# Estimates from a network trained on simulations for possibly hypothetical materials

Compound	Space group	System	Theory	Remark	Result
MgRuGe (magnesium ruthenium germanide)	Pnma, no. 62	(011)-oriented surface	ML-r²SCAN	-	work function Φ 3.82 eV
In0.0625Al0.8125Ga0.125As/Si0.75Ge0.125Sn0.125 on GaAs(110)	-	-	ML-HSE06 with spin–orbit coupling	this method failed a lab check	electron barrier from In0.0625Al0.8125Ga0.125As into Si0.75Ge0.125Sn0.125 -0.35 eV
GaAs/Ga0.8125In0.1875As heterojunction, strained to Al0.1875Ga0.8125P (001)	-	-	ML-HSE06 with spin–orbit coupling	this method failed a lab check	electron barrier from GaAs into In0.1875Ga0.8125As -0.22 eV
GaN/In0.0625Al0.3125Ga0.625N on ZnO(10−10)	-	-	ML-HSE06 with spin–orbit coupling	this method failed a lab check	hole barrier from GaN into In0.0625Al0.3125Ga0.625N 0.13 eV